BaP15 [P-1] was studied in ML-r²SCAN+rVV10, where its unscreened plasma frequency equals 1.32 eV.